Machine-learning estimates, not calculations

crystal; method; remark; result
P6/mmm CoSn(10-10) on Cmcm NiB(111); ML-estimated r2SCAN+rVV10; -; work of separation per unit area 2.79 J m-2
P63/mmc TaS2(0001) on Pm-3m BaZrO3(100); ML-estimated r2SCAN+rVV10; this method failed a lab check: work of separation; work of separation per unit area 0.62 J m-2
Nb2Se(001) [C2/m]/Mg(0001) [P63/mmc] interface; ML-estimated r2SCAN+rVV10; -; work of separation per unit area 1 J m-2
I4/mcm CuAl2(211) on Cmcm ZrGe2(001); ML-estimated r2SCAN+rVV10; -; work of separation per unit area 2.09 J m-2
P4/mmm NbIr(110) on R-3m MgB9N(0001); ML-estimated r2SCAN+rVV10; this method failed a lab check: work of separation; work of separation per unit area 4.31 J m-2
AuSn4(110) [Ccce]/W(110) [Im-3m] interface; ML-estimated r2SCAN+rVV10; -; work of separation per unit area 2.89 J m-2
TiAl(101) coating on C49-type TiSi2(010); ML-estimated r2SCAN+rVV10; this method has passed no lab check, and failed one on pairs that react; interface separation energy 3.69 J m-2
PdGe(101) [Pnma]/Cs(100) [Im-3m] interface; ML-estimated r2SCAN+rVV10; -; work of separation per unit area 1.17 J m-2